Estimates for ideal, clean interfaces

Formula & Method & Remark & Result \\
\hline
CuAl$_2$(101)/Pd$_3$B(110) interface & ML-predicted r2SCAN+rVV10 & - & interface separation energy 3.5 J/m² \\
Ca(100)/Pt(110) interface & ML-predicted r2SCAN+rVV10 & - & interface separation energy 4.17 J/m² \\
P3112 V6C5(0001) on Pnma Ru4Si3(010) & ML-predicted r2SCAN+rVV10 & - & interface separation energy 4.77 J/m² \\
Fm-3m Rh(110) on P63/mmc Li3As(10-10) & ML-predicted r2SCAN+rVV10 & this method failed a lab check: work of separation & interface separation energy 2.16 J/m² \\
ScSe(100)/HgF$_2$(110) interface & ML-predicted r2SCAN+rVV10 & this method failed a lab check: work of separation & interface separation energy 4.31 J/m² \\
Sr(001) coating on CrB-structured YSi(111) & ML-predicted r2SCAN+rVV10 & this method has passed no lab check, and failed one on pairs that react & work of interfacial separation per unit area 1.08 J/m² \\
NbO(110)/BaZrO$_3$(110) interface & ML-predicted r2SCAN+rVV10 & this method failed a lab check: work of separation & interface separation energy 2.4 J/m² \\
AuSn(10$\bar{1}$1)/Nb$_4$N$_5$(001) interface & ML-predicted r2SCAN+rVV10 & - & interface separation energy 1.26 J/m² \\
Nb(100)/MoP$_2$(010) interface & ML-predicted r2SCAN+rVV10 & - & interface separation energy 4.61 J/m² \\
Li(110) coating on delafossite-structured PdCoO$_2$(01$\bar{1}$1) & ML-predicted r2SCAN+rVV10 & this method has passed no lab check, and failed one on pairs that react & work of interfacial separation per unit area 3.51 J/m² \\
Mo$_5$Si$_3$(100)/ScNbO$_4$(010) interface & ML-predicted r2SCAN+rVV10 & this method failed a lab check: work of separation & interface separation energy 1.34 J/m² \\
ThN(100)/V$_3$B$_2$(100) interface & ML-predicted r2SCAN+rVV10 & - & interface separation energy 3.4 J/m² \\
TlInS$_2$(10$\bar{1}$2)/BiOBr(001) interface & ML-predicted r2SCAN+rVV10 & - & interface separation energy 0.25 J/m² \\
ThOS(001)/InGaAs$_2$(112) [zincblende (110)] interface & ML-predicted r2SCAN+rVV10 & - & interface separation energy 0.4 J/m² \\
Pm-3m NdZn(110) on Pm-3m TiRu(111) & ML-predicted r2SCAN+rVV10 & - & interface separation energy 3.49 J/m² \\
P63/mmc Sm(0001) on Pnma Sr2Sn(101) & ML-predicted r2SCAN+rVV10 & this method failed a lab check: work of separation & interface separation energy 1.42 J/m² \\
NiAl(110)/Bi$_2$O$_2$Te(103) interface & ML-predicted r2SCAN+rVV10 & this method failed a lab check: work of separation & interface separation energy 1.28 J/m² \\
Os(0001) coating on calcium hexaboride-structured LaB$_6$(111) & ML-predicted r2SCAN+rVV10 & this method has passed no lab check, and failed one on pairs that react & work of interfacial separation per unit area 3.18 J/m² \\
CuInTe$_2$(110)/InS(010) interface & ML-predicted r2SCAN+rVV10 & - & interface separation energy 0.61 J/m² \\
C2/m Ni3Sn4(001) on Pmmn Ag3Sn(100) & ML-predicted r2SCAN+rVV10 & - & interface separation energy 1.64 J/m² \\
hexagonal C(0001)/BP(111)B interface & ML-predicted r2SCAN+rVV10 & this method failed a lab check: work of separation & interface separation energy 0.34 J/m² \\
Zr$_5$Si$_3$(0001)/WSi$_2$(110) interface & ML-predicted r2SCAN+rVV10 & - & interface separation energy 3.9 J/m² \\
Pm-3m Ti3InN(111) on R-3m Sb(0001) & ML-predicted r2SCAN+rVV10 & - & interface separation energy 1.59 J/m² \\
In(101)/RbPrSe$_2$(0001) interface & ML-predicted r2SCAN+rVV10 & this method failed a lab check: work of separation & interface separation energy 0.33 J/m² \\
Ru$_2$Si(001)/GdInO$_3$(11$\bar{2}$0) interface & ML-predicted r2SCAN+rVV10 & this method failed a lab check: work of separation & interface separation energy 1.83 J/m² \\
Pm-3m ErMg(100) on Pm-3m FeCo(110) & ML-predicted r2SCAN+rVV10 & - & interface separation energy 3.18 J/m² \\
Pt(111)/CaAgP(10$\bar{1}$0) interface & ML-predicted r2SCAN+rVV10 & this method failed a lab check: work of separation & interface separation energy 2.97 J/m² \\
Zr$_3$AlN(010)/K$_2$UO$_4$(001) interface & ML-predicted r2SCAN+rVV10 & this method failed a lab check: work of separation & interface separation energy 1.74 J/m² \\
P63/mmc Ti3AlC2(0001) on P63/mmc V2GaC(0001) & ML-predicted r2SCAN+rVV10 & - & interface separation energy 4.7 J/m² \\
Pm-3m ErMg(110) on P4/nmm TaMoN(001) & ML-predicted r2SCAN+rVV10 & - & interface separation energy 2.41 J/m² \\
CuAl$_2$(101)/cubic La(111) interface & ML-predicted r2SCAN+rVV10 & - & interface separation energy 2.5 J/m² \\
HfMo$_2$(100)/PtSb(10$\bar{1}$0) interface & ML-predicted r2SCAN+rVV10 & - & interface separation energy 3.42 J/m² \\